Q: What does ML-r²SCAN give for GaTiSn4 (I422)?
A: The states at Fermi level with spin-orbit coupling is 0.489 per eV per atom.

Q: What does ML-r²SCAN give for Ba5Pt2Ag (I4/mcm)?
A: The states at Fermi level with spin-orbit coupling is 0.74 per eV per atom.

Q: What does ML-r²SCAN give for Pt6In2B (R-3m)?
A: The states at Fermi level with spin-orbit coupling is 0.333 per eV per atom.

Task: estimate the ML-r²SCAN result for ZrAu6Al2 (P-3m1).
Answer: states at Fermi level with spin-orbit coupling 0.393 per eV per atom

Task: estimate the ML-r²SCAN result for MgMo2Rh3 (P4/mmm).
Answer: states at Fermi level with spin-orbit coupling 0.635 per eV per atom

Q: What does ML-r²SCAN give for NbMgZnIn (F-43m)?
A: The states at Fermi level with spin-orbit coupling is 0.311 per eV per atom.

Task: estimate the ML-r²SCAN result for VTi4Pd (F-43m).
Answer: states at Fermi level with spin-orbit coupling 0.91 per eV per atom

Q: What does ML-r²SCAN give for Ca12Ti8Al15Ga5 (Pmmm)?
A: The states at Fermi level with spin-orbit coupling is 0.400 per eV per atom.

Task: estimate the ML-r²SCAN result for Fe3Nb12Ir (P4/mmm).
Answer: states at Fermi level with spin-orbit coupling 0.82 per eV per atom

Task: estimate the ML-r²SCAN result for IrNiSb2 (P-3m1).
Answer: states at Fermi level with spin-orbit coupling 0.492 per eV per atom

Task: estimate the ML-r²SCAN result for Zr2NiPd9 (P4/m).
Answer: states at Fermi level with spin-orbit coupling 0.405 per eV per atom

Task: estimate the ML-r²SCAN result for W2NiPt (Cccm).
Answer: states at Fermi level with spin-orbit coupling 0.591 per eV per atom